ML-r2SCAN gives Sc3TmO6 (Pnma) (remark: without LO-TO splitting) a top optical phonon of 703 cm⁻¹.
ML-r2SCAN gives NdOBr (P4/nmm) (remark: without LO-TO splitting) a top optical phonon of 496 cm⁻¹.
ML-r2SCAN predicts that Ti5PtO12 (P21212) (remark: without LO-TO splitting) has a top optical phonon of 832 cm⁻¹.
ML-r2SCAN predicts that SbTe2S6 (C2/m) (remark: without LO-TO splitting) has a top optical phonon of 330 cm⁻¹.
ML-r2SCAN+rVV10 gives InMn2KSe4 (Cm) (remark: without LO-TO splitting) a top optical phonon of 254 cm⁻¹.
ML-r2SCAN gives ZnPd2YCa (Imm2) (remark: without LO-TO splitting) a top optical phonon of 209 cm⁻¹.
ML-r2SCAN predicts that TiGaYO5 (Pbam) (remark: without LO-TO splitting) has a top optical phonon of 826 cm⁻¹.
ML-r2SCANh predicts that BiNa2Ge2PO3F12 (Cc) (remark: without LO-TO splitting) has a top optical phonon of 1149 cm⁻¹.
ML-r2SCAN predicts that RhSb3 (Pnma) (remark: without LO-TO splitting) has a top optical phonon of 216 cm⁻¹.
ML-r2SCAN predicts that Al2Ca3P4 (C2/c) (remark: without LO-TO splitting) has a top optical phonon of 434 cm⁻¹.
ML-r2SCAN+rVV10 gives Rb2NiSn3W4S13 (P42/n) (remark: without LO-TO splitting) a top optical phonon of 428 cm⁻¹.
ML-r2SCAN gives Ti6CrTe (Pm-3) (remark: without LO-TO splitting) a top optical phonon of 296 cm⁻¹.
ML-r2SCANh gives AuAsO4 (Cc) (remark: without LO-TO splitting) a top optical phonon of 885 cm⁻¹.
ML-r2SCAN+U gives Ni3Ca2O8 (P4332) (remark: without LO-TO splitting) a top optical phonon of 681 cm⁻¹.
ML-r2SCAN+U predicts that Ru4Cu3CaO12 (Im-3) (remark: without LO-TO splitting) has a top optical phonon of 628 cm⁻¹.
ML-r2SCAN gives Sr4SiAs4 (P42/nmc) (remark: without LO-TO splitting) a top optical phonon of 358 cm⁻¹.
ML-r2SCAN predicts that La4Nb2Ni (C2/m) (remark: without LO-TO splitting) has a top optical phonon of 173 cm⁻¹.
ML-r2SCAN gives GaKTe2 (I4/mcm) (remark: without LO-TO splitting) a top optical phonon of 225 cm⁻¹.
ML-r2SCAN gives MgP2 (P21/c) (remark: without LO-TO splitting) a top optical phonon of 463 cm⁻¹.
ML-r2SCAN predicts that Sn3TlCs2F9 (P1) (remark: without LO-TO splitting) has a top optical phonon of 488 cm⁻¹.
ML-r2SCAN gives GdLu3(YO3)4 (R32) (remark: without LO-TO splitting) a top optical phonon of 624 cm⁻¹.
ML-r2SCAN predicts that Pr2SiO4Te (P1) (remark: without LO-TO splitting) has a top optical phonon of 920 cm⁻¹.
ML-r2SCAN+rVV10 predicts that Pd3Ta2Se8 (Pbam) (remark: without LO-TO splitting) has a top optical phonon of 280 cm⁻¹.
ML-r2SCAN gives Al5BaSb3O14 (Ia-3d) (remark: without LO-TO splitting) a top optical phonon of 905 cm⁻¹.
ML-r2SCAN predicts that W2LaAgO8 (P1) (remark: without LO-TO splitting) has a top optical phonon of 927 cm⁻¹.
ML-r2SCAN gives Cs2BiGaGeSe3 (P-1) (remark: without LO-TO splitting) a top optical phonon of 273 cm⁻¹.
ML-r2SCANh gives AgInO2 (R-3m) (remark: without LO-TO splitting) a top optical phonon of 634 cm⁻¹.
ML-r2SCAN gives NdTbGaScO6 (P-1) (remark: without LO-TO splitting) a top optical phonon of 675 cm⁻¹.
ML-HSE06 gives Sm3InO6 (Cmc21) (remark: without LO-TO splitting) a top optical phonon of 617 cm⁻¹.
ML-r2SCAN gives Zr3Pt3Sb4 (I-43d) (remark: without LO-TO splitting) a top optical phonon of 215 cm⁻¹.
ML-r2SCAN gives Rh2GeS4 (Pnma) (remark: without LO-TO splitting) a top optical phonon of 414 cm⁻¹.
ML-r2SCAN predicts that Cu4Zr2TmLiO8 (C2/m) (remark: without LO-TO splitting) has a top optical phonon of 749 cm⁻¹.